Machine-learning estimates for materials that may not exist:

Calculations on amorphous Ge64Hf36 oxynitride with 6% N with ML-r²SCAN with HSE06's shift (remark: a learned potential made the glass; this method failed a lab check) yield a predicted E_Tauc of 4.5 eV.
Calculations on amorphous Se93Hf7 oxide with ML-r²SCAN with HSE06's shift (remark: a learned potential made the glass; this method failed a lab check) yield a predicted E_Tauc of 4.3 eV.
With ML-r²SCAN with HSE06's shift, we obtain for amorphous Nb32S68 (remark: a learned potential made the glass; this method failed a lab check) a predicted E_Tauc of 2.0 eV.
With ML-r²SCAN with HSE06's shift, we obtain for amorphous Ge0.55Y0.23Ba0.22O1.665 (remark: a learned potential made the glass; this method failed a lab check) a predicted E_Tauc of 4.8 eV.
Calculations on amorphous TeInAlOxNy (Te:In:Al = 81:12:7, O:N = 84:16) with ML-r²SCAN with HSE06's shift (remark: a learned potential made the glass; this method failed a lab check) yield a predicted E_Tauc of 3.3 eV.
Calculations on amorphous Ba0.56Zr0.32Ta0.12O1.5 with ML-r²SCAN with HSE06's shift (remark: a learned potential made the glass; this method failed a lab check) yield a predicted E_Tauc of 5.0 eV.
Calculations on amorphous Ge21B15Te64 with ML-r²SCAN with HSE06's shift (remark: a learned potential made the glass; this method failed a lab check) yield a predicted E_Tauc of 0.7 eV.
With ML-r²SCAN with HSE06's shift, we obtain for amorphous Ta0.41Mg0.35Zr0.24O1.855 (remark: a learned potential made the glass; this method failed a lab check) a predicted E_Tauc of 5.0 eV.
Calculations on amorphous SiAlOxNy (Si:Al = 61:39, O:N = 81:19) with ML-r²SCAN with HSE06's shift (remark: a learned potential made the glass; this method failed a lab check) yield a predicted E_Tauc of 5.8 eV.
Calculations on amorphous SiGaOxNy (Si:Ga = 91:9, O:N = 58:42) with ML-r²SCAN with HSE06's shift (remark: a learned potential made the glass; this method failed a lab check) yield a predicted E_Tauc of 4.9 eV.
Calculations on amorphous S29Se45Si26 with ML-r²SCAN with HSE06's shift (remark: a learned potential made the glass; this method failed a lab check) yield a predicted E_Tauc of 2.5 eV.
With ML-r²SCAN with HSE06's shift, we obtain for amorphous In6Te79W15 (remark: a learned potential made the glass; this method failed a lab check) a predicted E_Tauc of 0.8 eV.